Q: What does ML-r²SCAN give for Al8In5La2Mg2Pd3 (P4/mmm, tetragonal)?
A: The lowest plasma frequency is 2.5 eV.

Q: What does ML-r²SCAN give for the Sc-Be-Pd-Zn compound Sc3BePd2Zn3 (P4322, tetragonal)?
A: The lowest plasma frequency is 2.7 eV.

Task: estimate the ML-r²SCAN+rVV10 result for the Gd-Mg-In compound GdMgIn (P-62m, hexagonal).
Answer: lowest plasma frequency 1.0 eV

Q: What does ML-r²SCAN give for the Gd-U-Bi-Ru compound Gd3UBi8Ru4 (P3, trigonal)?
A: The lowest plasma frequency is 1.7 eV.

Q: What does ML-r²SCAN give for BaCu2InB (Imm2)?
A: The lowest plasma frequency is 3.3 eV.

Q: What does ML-r²SCAN give for CsYAuSn2 (R3m)?
A: The lowest plasma frequency is 1.3 eV.

Task: estimate the ML-r²SCAN result for Sr2Rh4GaAs3 (strontium rhodium gallium arsenide) (P-4m2, tetragonal).
Answer: lowest plasma frequency 2.6 eV

Task: estimate the ML-r²SCAN result for Mn2VSe3 (manganese vanadium selenide) (P21/m, monoclinic).
Answer: lowest plasma frequency 0.3 eV